A fitted model's guesses (not calculations)

When Fe3Au (No. 2) is calculated with ML-r2SCAN meta-GGA, the elastic modulus c44 is 61.7 GPa. When Sc4Ga9Si3H4 (No. 221) is calculated with ML-optB86b-vdW, the magnetic moment per atom is 0.000 μB per atom. When Pb2OF2 (No. 12) is calculated with ML-r2SCAN+rVV10, the phonon free energy at 1000 K is -416 meV per atom. When Be2C (Fm-3m) is calculated with ML-r2SCAN with spin–orbit coupling, the spin splitting of the valence band is 0.00 meV. We ran ML-r2SCAN meta-GGA on Mg2HfON2 (No. 36) and found that its longitudinal piezoelectric g constant maximised over direction is 129 mV m/N. We ran ML-r2SCAN meta-GGA on Zn2GaAl2 (No. 189) and found that its T_Debye is 250 K. When CaNi4Sn2Ge4 (No. 35) is calculated with ML-r2SCAN meta-GGA, the formation enthalpy with spin-orbit coupling is -0.29 eV per atom. We ran ML-r2SCAN+rVV10 shifted to the HSE06 gap on C5H9NO4 (No. 72) and found that its n at 589 nm is 1.65. We ran ML-r2SCAN meta-GGA on V13Al3 (No. 38) and found that its shear-wave speed cs is 3.48 km s⁻¹. We ran ML-r2SCAN meta-GGA on Si7B (Im-3m) and found that its volume-specific absorption cross-section σ_abs/V of a small sphere in H₂O (700–1350 nm) is 4.56 μm²/μm³. When Tl6TeO12 (R-3) (at 300 K) is calculated with ML-r2SCAN meta-GGA, the polycrystalline lattice thermal conductivity (100 nm grain size) is 2.02 W m-1 K-1. When CuMoO4 (No. 14) (at 300 K) is calculated with ML-r2SCAN meta-GGA, the wavenumber below which vibrational modes carry 90% of the heat current is 235 1/cm. When CeZr11V2Bi2O32 (No. 8) is calculated with ML-r2SCAN meta-GGA, the phonon free energy at 600 K is -49 meV per atom. When NaBiOSe (Pmc21) is calculated with ML-r2SCAN shifted to the HSE06 gap, the lowest photon energy with direct absorption coefficient α_dir ≥ 1 μm⁻¹ is 2.01 eV. We ran ML-HSE06 with spin–orbit coupling on a Hg0.0625Zn0.9375Te/ZnSe0.375Te0.625 heterostructure (substrate: GaSb(110)) and found that its predicted band gap of ZnSe0.375Te0.625 is 1.48 eV. We ran ML-r2SCAN with HSE06 band edges on N replacing O in HfGeO4 (No. 141) (in the growth that favours it most) (remark: further charges may be stable) and found that its defect formation energy of the 0 charge state for EF at the valence band edge is 3.11 eV.